# Output of a DFT surrogate (not simulated directly)

Task: estimate the ML-r2SCAN+rVV10 result for P42/mnm MnO2(110) with a P42/mnm TiO2(100) overlayer.
Answer: potential step due to the interface dipole -0.41 eV

Q: What does ML-r²SCAN give for tetragonal AlIn3Cu2Sb2Pd13 (P-4m2)?
A: The abs. cross section per particle volume (small sphere in water, 700–1350 nm) is 4.64 μm²/μm³.